Approximate values: calculated results with some random noise added.

For a solid solution of yttrium in molybdenum at a temperature of 550 K, the minimum segregation energy expected from approximate DFT (r2SCAN) is -1.7 eV.
For reference, the approximate r²SCAN (Ansatz, unrelaxed) ΔSBH for electrons for As for Si in plane 3 (site 1, with 4 Si as neighbours) at a contact of amorphous Ti0.33Si0.67 on Si, sample 3 is about -0.6 eV.
Turning to the chlorine-niobium pair (ClO–NbZr) in baddeleyite (ZrO$_2$), the approximate PBE0 pairing energy ($\mathrm{Cl_{O}}^{+}$ + $\mathrm{Nb_{Zr}}^{0}$ ⇌ ($\mathrm{Cl_{O}}$-$\mathrm{Nb_{Zr}}$)$^{+}$, positive means attraction) amounts to 0.4 eV.
The activation barrier for 3D migration (upper bound) that approximate DFT (r2SCAN) assigns to interstitial fluorine diffusion in ordered ferroelectric Hf$_{0.5}$Zr$_{0.5}$O$_2$ (#7, 1- charge state) is about 2.2 eV.
